Estimates from a network trained on simulations (not calculations):

Formula; Symmetry; System; Functional; Ionization potential [eV]
AlSbSe3 (02-21); R-3; from the bulk band edges; ML-r2SCAN+rVV10; 5.43
K2Nb8O21 (100); P-43m; from the bulk band edges; ML-r2SCAN; 6.66